compound	space group	case	functional	remark	result
V2ZnSnSe3S	Cm	at 300 K	ML-r2SCAN	-	median phonon group velocity (heat-carrying modes) 2.07 km/s
Li4Cu3Re2I3Cl15	Cc	-	ML-r2SCAN+rVV10	-	Poisson's coefficient ν 0.292
Ga2Be3Se6	R3, No. 146	-	ML-r2SCAN+rVV10 and r2SCAN	-	largest energy harvesting figure of merit e_31,f²/ε 0.26 GPa
amorphous GaAsSe (atomic ratio Ga:As:Se = 21:46:33)	-	-	ML-r2SCAN+rVV10	a learned potential made the glass	⟨CN⟩ 3.1
VTiSr2SeSO12	P1, No. 1	-	ML-r2SCAN shifted to the HSE06 gap	-	direct absorption edge (α = 1 μm⁻¹) 3.34 eV
Ni5MgB2	Immm, No. 71	-	ML-r2SCAN	-	ε_2 at 1 eV excluding the intraband (Drude) term 41.3
Sr3Si2O7	P21/c, No. 14	-	ML-r2SCAN	-	E_b (electron polaron) 155 meV
Li2TeCl6	P-31m, No. 162	-	ML-r2SCAN+rVV10	-	energy offset between the first and second valence bands 1.006 eV
GaIrZrCo	F-43m, No. 216	-	ML-r2SCAN	-	ratio of absorption cross-section to particle volume for a small sphere suspended in water at wavelengths of 700 to 1350 nm 5.50 μm²/μm³
KTlH2F4	I422, No. 97	neutral H monovacancy, H-rich	ML-r2SCAN	-	change in total magnetic moment 1.01 μ_B
Nb5Se4(110)/Ni2B(101)	-	-	ML-r2SCAN+rVV10	-	smallest cross-interface atomic separation 2.24 Å
Y3Fe2Zr3	P-62m, No. 189	-	ML-r2SCAN	-	ε_2 at 1.5 eV excluding the intraband (Drude) term 26.1